Surrogate-model predictions

estimated HSE06 run on polar orthorhombic HfO2 in Pca21, nearest-neighbor pair of a Si atom occupying a Hf site and a Hf_O substitution finished: energy released by the reaction Hf_O(0) + Si_Hf(0) → Hf_O–Si_Hf(0) = 2.61 eV